Values estimated by a neural network for real and hypothetical materials (not calculations):

Calculations on Al₅Ca₃La₁₀Mg₂O₅ (Cc) with ML-HSE06 yield an estimated electronic band gap of 0.0 eV.

Calculations on KNaO₆SiU (P4₂/m) with ML-r²SCAN yield a shear modulus of 30 GPa.